Machine-learning estimates for materials that may not exist:

We ran ML-r2SCAN on the (131) facet of Fe3V8 (space group C2/m) and found that its Ead of H using r²SCAN is -1.08 eV.
When the (101) facet of STi3 (space group P42/n) is calculated with an ML model of the study of adsorption in HSE06 (starting from r2SCAN's structures), the E_ads(H) from HSE06 is -1.33 eV.
When the (01-11) facet of Hf3NSc (space group P3m1) is calculated with ML-RPBE, the E_ads(Cl) from RPBE is -2.90 eV.
We ran an ML model of the study of adsorption in HSE06+D4 (starting from r2SCAN's structures) on the (111) facet of C6TaZr5 (space group C2/m) and found that its ΔE_ads(OH) at the HSE06-D4 level is -1.36 eV.
We ran ML-RPBE on the (10-14) facet of C2LuNb (space group R-3m) and found that its E_ads(H) from RPBE is -0.67 eV.
We ran ML-RPBE on the (100) surface of Ba4Pd (space group P2/m) and found that its E_ads(H) from RPBE is -0.48 eV.
When the (11-23) facet of La4S2Se (space group R-3m) is calculated with ML-RPBE, the E_ads(H) from RPBE is -0.83 eV.
When the (011) facet of MnP-type rhodium monogermanide is calculated with ML-r2SCAN, the Ead of H using r²SCAN is -0.30 eV.